compound & space group & functional & K$_0$ [GPa] \\
\hline
orthorhombic Ba$_3$V$_2$N$_4$ & Imma, orthorhombic & ML-r²SCAN & 67 \\
monoclinic ordered In$_{0.5}$Ga$_{0.5}$ScO$_3$ & C2/c, monoclinic & ML-r²SCAN & 155 \\
rhombohedral Sb$_2$IrMg & R$\bar{3}$m, rhombohedral & ML-r²SCAN & 96 \\
monoclinic BeSiAsP & Cc, monoclinic & ML-r²SCAN & 92 \\